{"compound": "LaGa0.75Sc0.25O3/PbZrO3 heterojunction, coherently strained to (001)-oriented KNbO3", "method": "an ML model of a dielectric-dependent hybrid+SOC", "remark": "this method failed a lab check", "conduction-band offset (second layer minus the first layer) [eV]": -2.36}